# Learned estimates of DFT results for materials that may not exist

| Formula | Theory | Remark | Young's modulus [GPa] |
|---|---|---|---|
| amorphous W86Ti14 | ML-r²SCAN | a learned potential made the glass; the modulus is about 15% above a fully relaxed glass's | 206 |
| amorphous B0.57Ti0.22Al0.21O1.61 | ML-r²SCAN+rVV10 | a learned potential made the glass | 65 |